# Surrogate-model predictions for known or invented materials (not first-principles results)

formula  space group  functional  CIE L*
ScMn4P2  P42/mnm  ML-DFT-r2SCAN  75.9
Ti2CrRu  P4/mmm  ML-DFT-r2SCAN  79.3
BaAu6Si  R-3m  ML-DFT-r2SCAN  80.9
Ca5Nd3In8Ni18N  Cmmm  ML-DFT-r2SCAN  78.4